BeTa electrode on ZrO2 / ML-r²SCAN (remark: a learned potential made the glass; this method failed a lab check) / effective work function: 3.9 eV
β-Ga0.5Al1.5O3/β-Al1.25In0.25Ga0.5O3 heterostructure, (010) orientation, at the in-plane lattice constant of β-Ga2O3 / an ML model of a dielectric-dependent hybrid with spin–orbit coupling (remark: this method failed a lab check) / electron barrier from the first layer into the second: -0.7 eV
C-type holmium oxide / ML-r2SCAN, quasi-harmonic to first order / mean linear thermal expansion at 300 K by r2SCAN: 6 10⁻⁶/K
KPbInCl6 (P-31c) / ML-r2SCAN+rVV10 / electron effective mass: 1.7 m_e